Estimates, from a fitted model

For each compound: ML-estimated refractive index; ML-estimated relative permittivity; ML-estimated thermal conductivity [W/(cm K)]; ML-estimated modulus of compression [gigapascals]
Hf0.4Zr0.6SiO4 [I41/amd]: 1.9 11.2 0.10 230
SrAl$_2$Ge$_2$S$_8$: 2.2 9.3 0.010 35
La$_{1.94}$Pr$_{0.06}$O$_3$: 2.0 23.0 0.025 110
Ba8As4H2O: 3.0 23.2 0.009 34
CaNaAsC$_2$O$_6$: 1.6 7.4 0.020 50
Ba4SiN4: 2.6 24.1 0.012 58
Cd$_3$Zn$_6$Si$_3$As$_{10}$: 3.6 15.2 0.018 68
Eu2Tm6Cd3O15: 2.0 16.5 0.033 150